Surrogate-model predictions

- wurtzite GaN [P63mc], Fe on Ga's site next to Sb on Ga's site: ML-estimated HSE06 (remark: shallow levels aren't counted) thermodynamic +2/+1 level above the valence band 1.77 eV
- CaF2 [Fm-3m], Br in interstitial configuration in charge state -1, fluorite-type: surrogate r2SCAN rate-limiting migration barrier 0.76 eV